Surrogate-model predictions

At the ML-estimated hybrid DFT (HSE06) level, a pair made of a Sn-on-O antisite and Si replacing Sn in rutile SnO2 (remark: shallow levels aren't counted) shows a charge-state transition level (+2/0) referenced to the VBM of 2.31 eV. According to ML-DFT (r2SCAN), migration of the vanadium interstitial in LiTaO3 (R3c) (rhombohedral, 5+ charge state) has a migration barrier of 3.18 eV. According to estimated hybrid DFT (HSE06), Hf on Ce's site next to Te on O's site in ceria (CeO2) (Fm-3m) (remark: shallow levels aren't counted) has a charge-state transition level (+4/+2) referenced to the VBM of 1.08 eV. At the ML-estimated hybrid DFT (HSE06) level, a pair made of the vanadium interstitial and Ta replacing Ti in rutile TiO2 (P42/mnm) shows an E_bind (positive = bound) for (Ta_{Ti}–vanadium_{i}) (q = +3) formed from Ta_{Ti} (q = +1) + vanadium_{i} (q = +2) of -0.01 eV. According to ML-hybrid DFT (HSE06), B on Ge's site next to interstitial Cu in rutile GeO2 (P42/mnm) has an E_bind (positive = bound) for (B_{Ge}–Cu_{i}) (q = +1) formed from B_{Ge} (q = -1) + Cu_{i} (q = +2) of 1.87 eV. At the estimated hybrid DFT (HSE06) level, a pair made of Li replacing Hf and C replacing Hf in monoclinic HfO2 shows an E_bind (positive = bound) for (C_{Hf}–Li_{Hf}) (q = +1) formed from C_{Hf} (q = +1) + Li_{Hf} (q = 0) of 1.47 eV. According to ML-hybrid DFT (HSE06), a pair made of the Na interstitial and In replacing Mo in 2H-MoS2 (remark: shallow levels aren't counted) has a charge-state transition level (0/-1) under the CBM of 1.3 eV. According to surrogate hybrid DFT (HSE06), a pair made of the Be interstitial and Ca replacing Si in Si2N2O (Cmc21) has an E_bind (positive = bound) for neutral pair from neutral constituents of 7.68 eV. According to ML-estimated hybrid DFT (HSE06), a pair made of Ni replacing Si and Ge replacing Si in beta-SiC (remark: shallow levels aren't counted) has a charge-state transition level (+1/0) under the CBM of 2.11 eV. At the estimated hybrid DFT (HSE06) level, Zr on La's site next to interstitial N in hexagonal La2O3 (P-3m1) (remark: shallow levels aren't counted) shows a charge-state transition level (-1/-2) referenced to the VBM of 4.88 eV. According to ML-predicted hybrid DFT (HSE06), a pair made of Mg replacing Al and Mg replacing Al in alpha-Al2O3 has an E_bind (positive = bound) for Fermi level at the valence band maximum of 0.22 eV. According to ML-predicted hybrid DFT (HSE06), a pair made of Ta replacing In and Ga replacing In in InP has an E_bind (positive = bound) for Fermi level at the valence band maximum of 0 eV. According to ML-hybrid DFT (HSE06), a pair made of In replacing B and C replacing B in h-BN (P63/mmc) (remark: shallow levels aren't counted) has a charge-state transition level (0/-1) under the CBM of 0.94 eV. According to estimated hybrid DFT (HSE06), a pair made of Ca replacing Si and Be replacing Si in beta-Si3N4 (remark: shallow levels aren't counted) has a charge-state transition level (-1/-2) referenced to the VBM of 1.88 eV. According to ML-estimated hybrid DFT (HSE06), a pair made of Y replacing Si and Mg replacing Zr in ZrSiO4 (I41/amd) (remark: shallow levels aren't counted) has a charge-state transition level (+1/0) referenced to the VBM of 0.62 eV. According to estimated hybrid DFT (HSE06), a pair made of Sc replacing La and Sb replacing La in rhombohedral perovskite LaAlO3 has an E_bind (positive = bound) for (Sb_{La}–Sc_{La}) (q = -2) formed from Sb_{La} (q = -2) + Sc_{La} (q = 0) of 0.2 eV.